Estimates for ideal, clean interfaces

compound  functional  remark  result
tetragonal WSi2(001)/hexagonal Nd(0001) interface  estimated r²SCAN+rVV10  -  work of separation (WoS) 3.43 J/m2
P-3m1 MgCl2(0001) on P-3m1 Li2CeP2(0001)  estimated r²SCAN+rVV10  -  work of separation (WoS) 0.22 J/m2
V(110) on AlF3(10−10) (rhombohedral trifluoride structure)  estimated r²SCAN+rVV10  this method failed a lab check: a work of adhesion's change between two substrates  interfacial cleavage energy 1.41 J/m2
cubic RuAl(100)/tetragonal Gd2BiO2(001) interface  estimated r²SCAN+rVV10  -  work of separation (WoS) 3.52 J/m2
tetragonal NbAs(103)/orthorhombic Sr2PdO3(001) interface  estimated r²SCAN+rVV10  this method failed a lab check: work of separation  work of separation (WoS) 0.66 J/m2
tetragonal TiAl(110)/cubic Mg2Sn(110) interface  estimated r²SCAN+rVV10  this method failed a lab check: work of separation  work of separation (WoS) 1.62 J/m2
orthorhombic Al4CO4(010)/tetragonal LuPO4(110) interface  estimated r²SCAN+rVV10  -  work of separation (WoS) 1.26 J/m2
P4132 Ta3Al2C(110) on Fm-3m Rh(111)  estimated r²SCAN+rVV10  -  work of separation (WoS) 5.38 J/m2
cubic Co2FeSi(110)/tetragonal CuGaSe2(101) interface  estimated r²SCAN+rVV10  this method failed a lab check: work of separation  work of separation (WoS) 1.62 J/m2
orthorhombic CaZrO3(010)/cubic SrO(100) interface  estimated r²SCAN+rVV10  -  work of separation (WoS) 1.04 J/m2
cubic PdAs2(100)/cubic LaRu2(100) interface  estimated r²SCAN+rVV10  -  work of separation (WoS) 2.83 J/m2
hexagonal La(0001)/cubic Co2MnSi(110) interface  estimated r²SCAN+rVV10  -  work of separation (WoS) 3.06 J/m2
NiAl(110) on YAlO3(100) (orthorhombic perovskite structure)  estimated r²SCAN+rVV10  this method failed a lab check: a work of adhesion's change between two substrates  interfacial cleavage energy 1.41 J/m2
Pm-3m LaMg(111) on R-3c AlF3(0001)  estimated r²SCAN+rVV10  this method failed a lab check: work of separation  work of separation (WoS) 1.63 J/m2
Fm-3m TaC(100) on Cmc21 K2S3(010)  estimated r²SCAN+rVV10  this method failed a lab check: work of separation  work of separation (WoS) 1.04 J/m2
interface between TiN(001) and HfSi2(111)  estimated r²SCAN+rVV10  this method has passed no lab check, and failed one on pairs that react  interfacial cleavage energy 1.56 J/m2
Pm-3m YbIn(111) on R-3m NaScO2(10-14)  estimated r²SCAN+rVV10  this method failed a lab check: work of separation  work of separation (WoS) 0.79 J/m2
Fm-3m Au(100) on P6/mmm TiB2(0001)  estimated r²SCAN+rVV10  -  work of separation (WoS) 4.58 J/m2
Pm-3m PdCu3(110) on Pm-3m TiIr3(100)  estimated r²SCAN+rVV10  -  work of separation (WoS) 4.52 J/m2
trigonal SrSb2O6(10-11)/cubic Bi12SiO20(110) interface  estimated r²SCAN+rVV10  -  work of separation (WoS) 0.51 J/m2
P63/mmc Nb2GaC(0001) on Fm-3m NbC(100)  estimated r²SCAN+rVV10  -  work of separation (WoS) 4.09 J/m2
Fm-3m Rh(110) on C2/m Ni3Sn4(20-1)  estimated r²SCAN+rVV10  -  work of separation (WoS) 3.87 J/m2
TiSi2(001) [Cmcm]/cubic YPd3(100) interface  estimated r²SCAN+rVV10  -  work of separation (WoS) 3.55 J/m2
monoclinic Ni5Ge3(110)/orthorhombic Ag3AsS4(110) interface  estimated r²SCAN+rVV10  this method failed a lab check: work of separation  work of separation (WoS) 1.65 J/m2